Estimates, from a fitted model

For each compound: ML-estimated work function Φ [electron volts]; ML-estimated bulk modulus [GPa]; ML-estimated Debye temperature [K]
TiAs2Se5 5.33 24.2 191
Y8SiC7 3.01 104 414
YbTmO3 3.86 156 400
In2Sc 3.99 70 251
Zn2AlEuTe4 4.68 34.3 182
NeGa3 4.00 51 273
TlGa0.4Sb0.6Te2 4.92 24.2 136
Tm2MgTe4 4.70 42.3 180
GeGa 4.45 59 291
BaFe1.4Co0.6As2 3.10 67 304
FeKGe 2.21 30.1 227
VSiGe 4.63 149 601
CrCu3S6 5.44 44.9 281
Li2NaC6Ag3S6 4.75 27.2 221
GeAs2H16C6I2 4.79 8.8 188
PbCs2O2 (P-1, no. 2) 3.04 21.3 133